Estimates for ideal, clean interfaces

I4/mmm WSi2(101) on R-3 MgPdF6(0001); ML-predicted r²SCAN+rVV10 (remark: this method failed a lab check: work of separation); work of separation per unit area 4.4 J/m²
cubic Nb3Au (100)/tetragonal Ta5Ge3 (110) stack; ML-predicted r²SCAN+rVV10; work of separation per unit area 4.2 J/m²